These calculated values have been blurred a little, so none is exact.

The entry for the Al$_{Si}$-N$_{O}$ associate in α-quartz O$_2$Si records the approximate HSE06 hybrid DFT (0/1+) CTL above the VBM as 1.4 eV.
Within the approximate r2SCAN meta-GGA approximation, the (2−/1−) CTL above the VBM for the C$_{O}$-Mg$_{Hf}$ associate in ordered Hf$_{0.5}$Zr$_{0.5}$O$_2$ (Pc, an ordered alloy) takes the value 2.32 eV.
For a system consisting of the Y$_{Hf}$-Y$_{Hf}$ associate in zircon-type HfO$_4$Si, the approximate HSE06 hybrid DFT (1−/0) CTL above the VBM is about 0.46 eV.
Using approximate r2SCAN meta-GGA, we find that the (1−/1+) CTL above the VBM for the point defect Cl$_{O}$ in cuprite Cu$_2$O (remark: the host may rearrange around Cl_O(-1)) is about 0.05 eV.
The approximate HSE06 hybrid DFT data give the (1−/0) CTL above the VBM for the F$_{S}$-V$_{Mo}$ associate in 2H-MoS$_2$ as about 0.26 eV.
As for the F$_{O}$-V$_{O}$ associate in A-type La$_2$O$_3$, the (1+/2+) CTL above the VBM with approximate r2SCAN meta-GGA comes out at 3.51 eV.
At the approximate PBE0 level, the (1−/0) CTL above the VBM for C on N's site next to Y on Al's site in wurtzite AlN (P63mc) is about 2.7 eV.
Next is the V$_{Al}$-V$_{N}$ associate in wurtzite AlN (P6$_3$mc), where approximate PBE0 puts the (2+/3+) CTL above the VBM at 0.9 eV.
Approximate r2SCAN meta-GGA puts the (0/1+) CTL above the VBM for Ta on Hf's site next to Y on Zr's site in HfZrO4 (Pc, an ordered alloy) at 0.64 eV.
Result for Ge on Zr's site next to a vacancy of O in monoclinic ZrO2 (P21/c), approximate PBE0 level, (2−/1−) CTL above the VBM: 4.9 eV.
Next is the point defect La$_{Hf}$ in ordered Hf$_{0.5}$Zr$_{0.5}$O$_2$ (Pc, an ordered alloy) (remark: the host may rearrange around La_Hf(+1); the host may rearrange around La_Hf(+2)), where approximate HSE06 hybrid DFT puts the (1+/2+) CTL above the VBM at about 0.35 eV.
